Values estimated by a neural network for materials that may not exist.

compound  space group  functional  result
ScLaGa6  #123  ML-r2SCAN  elastic constant (C44) 40.0 GPa
Sr3Y4Te9  #155  ML-r2SCAN shifted to the HSE06 gap  efficiency of an ideal solar cell 0.5 μm thick by direct absorption 13.7 %